Estimated by a model fitted to DFT

formula, method, remark, result
WC(10-10) with a Lu(10-10) overlayer, estimated r2SCAN+rVV10, -, work of separation (WoS) 4.36 J m-2
Im-3m Mo(100) on I41/amd TiO2(112), estimated r2SCAN+rVV10, this method failed a lab check: work of separation, work of separation (WoS) 2.02 J m-2
R-3m PdCoO2(0001) on Pm-3m TmAu(100), estimated r2SCAN+rVV10, -, work of separation (WoS) 5.58 J m-2
hexagonal NbN(10-12) with a Pd(100) overlayer, estimated r2SCAN+rVV10, -, work of separation (WoS) 4.52 J m-2
CoSi2(110) with a Nb2AlC(0001) overlayer, estimated r2SCAN+rVV10, -, work of separation (WoS) 5.11 J m-2
La2O2S(01-11) with a ZnSe(100) overlayer, estimated r2SCAN+rVV10, -, work of separation (WoS) 0.81 J m-2
PbSe(110) with a SrBi2O4(100) overlayer, estimated r2SCAN+rVV10, -, work of separation (WoS) 0.38 J m-2
SiO2(001) (I-42d) with an YAg(100) overlayer, estimated r2SCAN+rVV10, this method failed a lab check: work of separation, work of separation (WoS) 3.46 J m-2
BaAl2O4(10-10) with an YB12(111) overlayer, estimated r2SCAN+rVV10, this method failed a lab check: work of separation, work of separation (WoS) 1.82 J m-2
FeNi3(111) with a Cu(100) overlayer, estimated r2SCAN+rVV10, -, work of separation (WoS) 3.72 J m-2
HfGeO4(112) with a V2O5(001) overlayer, estimated r2SCAN+rVV10, -, work of separation (WoS) 0.59 J m-2
CdO(100) with a TiRe(100) overlayer, estimated r2SCAN+rVV10, this method failed a lab check: work of separation, work of separation (WoS) 3.21 J m-2
HfTe2(0001) with a CaAg(001) overlayer, estimated r2SCAN+rVV10, -, work of separation (WoS) 1.04 J m-2
Cr2AlC(0001) with a Ti2GaN(0001) overlayer, estimated r2SCAN+rVV10, -, work of separation (WoS) 5.75 J m-2
BaNiO3(11-20) with a tetragonal MoO2(001) overlayer, estimated r2SCAN+rVV10, this method failed a lab check: work of separation, work of separation (WoS) 2 J m-2
Fm-3m Pt(111) on Pm-3m Ti3AlN(111), estimated r2SCAN+rVV10, -, work of separation (WoS) 5.88 J m-2
Fm-3m Co2FeGa(111) on Fm-3m Pd(111), estimated r2SCAN+rVV10, -, work of separation (WoS) 4.23 J m-2
P6/mmm CoSn(10-10) on Fm-3m Ag(110), estimated r2SCAN+rVV10, -, work of separation (WoS) 2.55 J m-2
Mo3B2(100) with a cubic TaN(100) overlayer, estimated r2SCAN+rVV10, -, work of separation (WoS) 4.98 J m-2
Co2AlSi2(01-11) with a TaRu(101) overlayer, estimated r2SCAN+rVV10, -, work of separation (WoS) 3.83 J m-2
MnPt(001) with a ScGe(001) overlayer, estimated r2SCAN+rVV10, -, work of separation (WoS) 3.05 J m-2
Cu3Al(021) with an AlB2-type YSi2(10-11) overlayer, estimated r2SCAN+rVV10, -, work of separation (WoS) 2.25 J m-2
ZrSi2(021) with a Hf5Al3N(10-10) overlayer, estimated r2SCAN+rVV10, -, work of separation (WoS) 3.08 J m-2
rhombohedral CuAlO2(11-20) with a SmRh(111) overlayer, estimated r2SCAN+rVV10, this method failed a lab check: work of separation, work of separation (WoS) 2.08 J m-2
YCo5(10-10) with a hexagonal Co(0001) overlayer, estimated r2SCAN+rVV10, -, work of separation (WoS) 3.65 J m-2
Ta(110)/olivine-structured BeAl2O4(101) interface, estimated r2SCAN+rVV10, this method failed a lab check: a work of adhesion's change between two substrates, interfacial cleavage energy 2.17 J m-2
MgGeN2(100) with an orthorhombic BiVO4(010) overlayer, estimated r2SCAN+rVV10, -, work of separation (WoS) 1.32 J m-2
PbS(110) with a Sr3SiO(100) overlayer, estimated r2SCAN+rVV10, -, work of separation (WoS) 1.31 J m-2
I-42d CuAlSe2(110) on P42/mnm CoF2(100), estimated r2SCAN+rVV10, -, work of separation (WoS) 0.76 J m-2
Li(110)/rock salt-structured NaF(110) interface, estimated r2SCAN+rVV10, this method failed a lab check: a work of adhesion's change between two substrates, interfacial cleavage energy 0.81 J m-2
BaSe(100) with a Ba2PCl(10-14) overlayer, estimated r2SCAN+rVV10, -, work of separation (WoS) 0.86 J m-2
Fm-3m GeTe(100) on P63/mmc MoSe2(0001), estimated r2SCAN+rVV10, -, work of separation (WoS) 0.35 J m-2